# Machine-learning estimates for possibly hypothetical materials

InKPaI6 [P-31c] / ML-r²SCAN+rVV10 shifted to the HSE06 gap / refractive index at 589 nm (E ⊥ c): 2.04
NdLuAlPO7 [P63cm] / ML-r²SCAN shifted to the HSE06 gap / refractive index at 589 nm (E ⊥ c): 1.83
Ac2GeCl2 [P-3m1] / ML-r²SCAN+rVV10 shifted to the HSE06 gap / refractive index at 589 nm (E ⊥ c): 2.61
Ca5P3F [I4/mcm] / ML-r²SCAN+rVV10 shifted to the HSE06 gap / refractive index at 589 nm (E ⊥ c): 3.21
InPdSbO6 [P4_2nm] / ML-r²SCAN shifted to the HSE06 gap / refractive index at 589 nm (E ⊥ c): 2.49
CaKSeI [R-3m] / ML-r²SCAN+rVV10 shifted to the HSE06 gap / refractive index at 589 nm (E ⊥ c): 2.02
LiAcBe2H8 [P-3] / ML-r²SCAN shifted to the HSE06 gap / refractive index at 589 nm (E ⊥ c): 1.98
CaHfF6 [R-3m] / ML-r²SCAN shifted to the HSE06 gap / refractive index at 589 nm (E ⊥ c): 1.43
Cs2ZrTe3S12 [R-3m] / ML-r²SCAN shifted to the HSE06 gap / refractive index at 589 nm (E ⊥ c): 3.39
CuGa3O6 [R-3] / ML-r²SCAN shifted to the HSE06 gap + SOC / refractive index at 589 nm (E ⊥ c): 2.75
H4CdMo4O15 [P-3] / ML-r²SCAN+U shifted to the HSE06 gap / refractive index at 589 nm (E ⊥ c): 1.98
Mg2VWO6 [P-4m2] / ML-r²SCAN+U shifted to the HSE06 gap / refractive index at 589 nm (E ⊥ c): 2.04
Sr6Mg2Ir4O15 [R-3] / ML-r²SCAN shifted to the HSE06 gap / refractive index at 589 nm (E ⊥ c): 1.78
Rb4LaCe3S8 [R-3m] / ML-r²SCAN+rVV10 shifted to the HSE06 gap / refractive index at 589 nm (E ⊥ c): 2.07
Na4PaNp3N8 [R-3m] / ML-r²SCAN shifted to the HSE06 gap / refractive index at 589 nm (E ⊥ c): 3.04
Li3LuV2O8 [P-3m1] / ML-r²SCAN shifted to the HSE06 gap / refractive index at 589 nm (E ⊥ c): 1.95
Ag3RbO2 [R-3m] / ML-r²SCAN shifted to the HSE06 gap / refractive index at 589 nm (E ⊥ c): 2.36
BiGaO2Se [P4mm] / ML-r²SCAN shifted to the HSE06 gap / refractive index at 589 nm (E ⊥ c): 2.92
Na2MnGe2S6 [I4/mcm] / ML-r²SCAN+rVV10 shifted to the HSE06 gap / refractive index at 589 nm (E ⊥ c): 2.19
Hf2SiO6 [P4_2/mnm] / ML-r²SCAN shifted to the HSE06 gap / refractive index at 589 nm (E ⊥ c): 1.99
BaSe4Sb2O12 [I4/m] / ML-r²SCAN+U shifted to the HSE06 gap / refractive index at 589 nm (E ⊥ c): 2.00
CaMn2O4 [I41/amd] / ML-r²SCAN+U shifted to the HSE06 gap / refractive index at 589 nm (E ⊥ c): 2.13
Ni2SrO4 [I4_1/a] / ML-r²SCAN shifted to the HSE06 gap / refractive index at 589 nm (E ⊥ c): 2.82
MgBePF [P4/nmm] / ML-r²SCAN shifted to the HSE06 gap / refractive index at 589 nm (E ⊥ c): 2.73
Rb2PbTeO6 [R3] / ML-r²SCAN shifted to the HSE06 gap / refractive index at 589 nm (E ⊥ c): 1.97
CdCl2 (cadmium dichloride) [P-3m1] / ML-r²SCAN+rVV10 shifted to the HSE06 gap / refractive index at 589 nm (E ⊥ c): 1.88
Cs2WSF5 [I4mm] / ML-r²SCAN+U+rVV10 shifted to the HSE06 gap / refractive index at 589 nm (E ⊥ c): 1.67
Cs3AcU2O9 [P-3m1] / ML-r²SCAN shifted to the HSE06 gap + SOC / refractive index at 589 nm (E ⊥ c): 2.06
LiPbSb [P4/nmm] / ML-r²SCAN+rVV10 shifted to the HSE06 gap / refractive index at 589 nm (E ⊥ c): 4.22
Sr4Ru2O9 [P321] / ML-r²SCAN shifted to the HSE06 gap / refractive index at 589 nm (E ⊥ c): 2.26
Al2SiTe [P-4m2] / ML-r²SCAN shifted to the HSE06 gap + SOC / refractive index at 589 nm (E ⊥ c): 3.57
La2At3Cl3 [P-6] / ML-r²SCAN+rVV10 shifted to the HSE06 gap / refractive index at 589 nm (E ⊥ c): 2.33